## Cs₃Hg₂F₇ in I4/mmm, #139
ML-DFT-r2SCAN results
estimated band gap: 1.90 eV